Machine-learning estimates, not calculations

Formula	Space group	Case	Functional	Result
wurtzite GaN	P63mc	interstitial Ga next to interstitial H	ML-estimated DFT-HSE06	complex binding energy (energy cost of separating the pair) for Ga_i^{+1} + H_i^{-1} -> (Ga_i-H_i)^{0} 1.77 eV
HfO2	Pca21	pair made of substitutional Re on the Hf site and substitutional Ti on the Hf site	surrogate DFT-HSE06	complex binding energy (energy cost of separating the pair) for neutral pair from neutral constituents 0.46 eV